Approximate values from a learned model for known or invented materials (not first-principles results)

Formula & Space group & Case & Theory & Result \\
\hline
C3H10CuO8 & P-1 & temperature: 300 & ML-r2SCAN & κ_L (avg., isotopically pure, 300 K, r2SCAN-BTE) 1.76 W/(m K) \\
H2 O12 Pb1 Se4 Sr2 & P-1 & at 300 kelvin & ML-r2SCAN & phonon thermal conductivity of the isotopically pure crystal 1.05 W/(m K) \\